Q: What does ML-DFT (r2SCAN) give for Ca and Cu on each other's sites in CaCuP2O7 (space group P21/c) (charge: 0)?
A: The formation energy of a pair of neighbouring anti-site defects is 1.9 eV.

Q: What does ML-DFT (r2SCAN) give for the Ni–Au antisite pair in rhombohedral AuRhNiZr (space group R3m, rhombohedral) (charge: 0)?
A: The formation energy of a pair of neighbouring anti-site defects is 0.1 eV.

Task: estimate the ML-r2SCAN+rVV10 result for the Ga–Sb antisite pair in orthorhombic GaRb2SbTe6 (space group Pnma, orthorhombic) (charge: 0).
Answer: formation energy of a pair of neighbouring anti-site defects 1.0 eV

Task: estimate the ML-DFT (r2SCAN) result for Li and Zn on each other's sites in LiZn2GaSe4 (space group I-42m) (charge: 0).
Answer: formation energy of a pair of neighbouring anti-site defects 0.4 eV

Task: estimate the ML-DFT (r2SCAN) result for H and N on each other's sites in NH4FeBr3 (space group P1) (charge: 0).
Answer: formation energy of a pair of neighbouring anti-site defects 2.0 eV

Q: What does ML-DFT (r2SCAN) give for the Pt–Yb antisite pair in orthorhombic PtYb2 (space group Pnma, orthorhombic) (charge: 0)?
A: The formation energy of a pair of neighbouring anti-site defects is 3.4 eV.

Task: estimate the ML-DFT (r2SCAN) result for the Co–Y antisite pair in monoclinic CoY2Sb (space group P21/m, monoclinic) (charge: 0).
Answer: formation energy of a pair of neighbouring anti-site defects 3.5 eV

Q: What does ML-DFT (r2SCAN) give for Al and Sr on each other's sites in Sr3AlW2O8 (space group Amm2) (charge: 0)?
A: The formation energy of a pair of neighbouring anti-site defects is 4.9 eV.

Task: estimate the ML-DFT (r2SCAN) result for Sr and C on each other's sites in SrCr4C4 (space group I4/m) (charge: 0).
Answer: formation energy of a pair of neighbouring anti-site defects 7.8 eV

Q: What does ML-DFT (r2SCAN) give for Ni and Ta on each other's sites in Ta2Ni (space group I4/mcm) (charge: 0)?
A: The formation energy of a pair of neighbouring anti-site defects is 2.8 eV.

Q: What does ML-DFT (r2SCAN) give for the La–Sc antisite pair in cubic Sc3LaO6 (space group Ia-3, cubic) (charge: 0)?
A: The formation energy of a pair of neighbouring anti-site defects is 0.4 eV.

Q: What does ML-DFT (r2SCAN) give for the Rh–Si antisite pair in tetragonal Rh2YSi2 (space group I4/mmm, tetragonal) (charge: 0)?
A: The formation energy of a pair of neighbouring anti-site defects is 2.9 eV.